Estimates from a network trained on simulations for real and hypothetical materials (not calculations):

According to ML-r2SCAN, Cd3Si in P-4m2, No. 115 has a non-SOC r2SCAN band gap of 0.21 eV.
At the ML-r2SCAN level, OsSrH2Cl8 in P-1, No. 2 shows a non-SOC r2SCAN band gap of 0.66 eV.
According to ML-r2SCAN, Rb6OSe2 in P-3m1, No. 164 has a non-SOC r2SCAN band gap of 1.83 eV.
According to ML-r2SCAN, SnPdF4 in I4/mcm has a non-SOC r2SCAN band gap of 1.16 eV.
According to ML-r2SCAN, RbKCuP in P21/m has a non-SOC r2SCAN band gap of 1.20 eV.
At the ML-r2SCAN level, Cs2ZnSn in I41/amd shows a non-SOC r2SCAN band gap of 0.65 eV.
According to ML-r2SCAN, Rb2CsGe9 in I-4m2, No. 119 has a non-SOC r2SCAN band gap of 0.57 eV.
At the ML-r2SCAN level, CaBaNa2Br6 in R3, No. 146 shows a non-SOC r2SCAN band gap of 5.25 eV.
At the ML-r2SCAN level, RbPbVO4 in P21/m shows a non-SOC r2SCAN band gap of 3.85 eV.
At the ML-r2SCAN level, O12H12N2 in P-1 shows a non-SOC r2SCAN band gap of 3.08 eV.
At the ML-r2SCAN level, Y3O2F5 in P6_3/mcm, No. 193 shows a non-SOC r2SCAN band gap of 5.92 eV.
At the ML-r2SCAN level, ScAgTl2Cl6 in R-3, No. 148 shows a non-SOC r2SCAN band gap of 3.49 eV.
According to ML-r2SCAN, Zr2Pt2InBi in I-42d has a non-SOC r2SCAN band gap of 0.97 eV.
According to ML-r2SCAN, PbPO3F in P2_1/c, No. 14 has a non-SOC r2SCAN band gap of 4.69 eV.
At the ML-r2SCAN level, C14H24Br2Ta4O10 in P-1, No. 2 shows a non-SOC r2SCAN band gap of 2.81 eV.
According to ML-r2SCAN, GaBe2CuTe4 in I-42m, No. 121 has a non-SOC r2SCAN band gap of 1.15 eV.
At the ML-r2SCAN level, DyCsSe2 in R-3m, No. 166 (remark: 4f levels left out) shows a non-SOC r2SCAN band gap of 2.14 eV.
At the ML-r2SCAN level, Sr3As2 in P-3m1 shows a non-SOC r2SCAN band gap of 1.01 eV.
According to ML-r2SCAN, Cd2PoSeS3O3 in P2_1/m, No. 11 has a non-SOC r2SCAN band gap of 1.95 eV.
At the ML-r2SCAN level, Lu16O16TeSe7 in C2/m shows a non-SOC r2SCAN band gap of 2.03 eV.
At the ML-r2SCAN level, SnCaF4 in Amm2, No. 38 shows a non-SOC r2SCAN band gap of 3.66 eV.
At the ML-r2SCAN level, WTe4I in P-1 shows a non-SOC r2SCAN band gap of 0.81 eV.
According to ML-r2SCAN, TlYTe2 in R-3m has a non-SOC r2SCAN band gap of 0.76 eV.
At the ML-r2SCAN level, C6H5CuOTe in P2_12_12_1, No. 19 shows a non-SOC r2SCAN band gap of 1.31 eV.